Rough figures, taken from calculations and perturbed at random

When Si hopping between interstitial positions in hexagonal boron nitride [P63/mmc, No. 194] (2+ charge state) is calculated with approximate r²SCAN, the migration barrier (within the (0 0 1) plane) is 0.34 eV.

When Lu on Hf's site next to Ta on Hf's site in monoclinic HfO2 [P21/c] is calculated with approximate HSE06, the binding energy (positive if they attract) (Lu_Hf(0) + Ta_Hf(+1) → Lu_Hf–Ta_Hf(+1)) is -0.05 eV.

We ran approximate HSE06 on a nearest-neighbor Vac_O–H_i pair in monoclinic zirconium(IV) oxide [P21/c, No. 14] (remark: the atom fills the vacancy) and found that its transition level above valence band (0/-1) is 4.98 eV.

We ran approximate HSE06 on a nearest-neighbor C_Si–C_Si pair in 4H-carborundum and found that its binding energy (positive if they attract) (between neutral defects) is 0.11 eV.

We ran approximate r²SCAN on Vac_Se-mediated O_Se diffusion in bulk 2H-tungsten(IV) selenide [P63/mmc, No. 194] (neutral charge state) and found that its migration barrier (within the (0 0 1) plane) is 3.46 eV.

We ran approximate HSE06 on a nearest-neighbor Al_Si–N_Si pair in diamond cubic elemental silicon and found that its binding energy (positive if they attract) (between neutral defects) is 2.02 eV.

When a nearest-neighbor N_O–Sn_In pair in InGaZnO4 (indium gallium zinc oxide) [P2/m, No. 10] (long-range-ordered alloy) is calculated with approximate HSE06 (remark: N_O–Sn_In(+5) may not be converged; N_O(+4) may not be converged), the binding energy (positive if they attract) (N_O(+4) + Sn_In(+1) → N_O–Sn_In(+5)) is -1.13 eV.

When a nearest-neighbor Vac_N–H_i pair in 2H-aluminium nitride is calculated with approximate HSE06 (remark: the atom fills the vacancy), the binding energy (positive if they attract) (Fermi level at the valence band's top) is -0.25 eV.

We ran approximate HSE06 on Mg on Ga's site next to P on N's site in wurtzite GaN [P63mc] (remark: Mg_Ga–P_N(+5) may not be converged; Mg_Ga–P_N can rearrange into a lower defect) and found that its transition level above valence band (+5/0) is 1.14 eV.

We ran approximate HSE06 on Sr on Hf's site next to Y on Zr's site in HfZrO4 [Pc] (an ordered alloy) (remark: the host may rearrange around Sr_Hf–Y_Zr(0)) and found that its transition level above valence band (0/-1) is 0.81 eV.

When a nearest-neighbor C_O–N_O pair in cubic diindium trioxide is calculated with approximate HSE06 (remark: C_O–N_O(+5) may not be converged), the transition level above valence band (+5/+3) is 2.11 eV.

When a nearest-neighbor Na_Ca–Vac_Ca pair in cubic calcium difluoride is calculated with approximate HSE06, the binding energy (positive if they attract) (Na_Ca(-1) + v_Ca(-1) → Na_Ca–v_Ca(-2)) is 0.12 eV.